Estimated by a model fitted to DFT

Crystal & Method & Remark & Work of separation W_sep [J m⁻²] \\
\hline
cubic Y2C3(100) on cubic Pt(100) & surrogate r2SCAN+rVV10 & - & 4 \\
cubic YB12(111) on orthorhombic Cu3Sn(100) & surrogate r2SCAN+rVV10 & - & 3.5 \\
monoclinic Ba2TiO4(001) on orthorhombic Bi2O2S(110) & surrogate r2SCAN+rVV10 & - & 0.9 \\
cubic Pd(111) on monoclinic BiO2(11-1) & surrogate r2SCAN+rVV10 & this method failed a lab check: work of separation & 1.5 \\
V(110)/Ti-ended Ti3SiC2(0001) (312 MAX structure) interface & surrogate r2SCAN+rVV10 & this method has passed no lab check, and failed one on pairs that react & 4.4 \\
orthorhombic PtGe2(101) on orthorhombic PtO2(110) & surrogate r2SCAN+rVV10 & this method failed a lab check: work of separation & 2.3 \\
tetragonal Hf3Te2(001) on cubic FeS2(100) & surrogate r2SCAN+rVV10 & this method failed a lab check: work of separation & 0.8 \\
cubic CoSb3(110) on tetragonal ZnGeP2(110) & surrogate r2SCAN+rVV10 & - & 1.2 \\
hexagonal Dy(0001) on orthorhombic ScGe(010) & surrogate r2SCAN+rVV10 & - & 2.1 \\
cubic LaB6(111) on tetragonal NbP(101) & surrogate r2SCAN+rVV10 & - & 1.8 \\
cubic VN(100) on tetragonal Cu2ZnGeSe4(001) & surrogate r2SCAN+rVV10 & this method failed a lab check: work of separation & 0.9 \\
cubic Pt(111) on cubic NdTe(100) & surrogate r2SCAN+rVV10 & - & 2.8 \\